Machine-learning estimates, not calculations

surrogate r²SCAN+rVV10 run on PrN(100) on top of SrHfO3(010) finished: ideal work of separation = 1.4 J m⁻²
surrogate r²SCAN+rVV10 run on Pb(001) on Si3N4(0001) (β-silicon nitride structure) (remark: this method failed its lab check) finished: ideal work of separation = 0.7 J m⁻²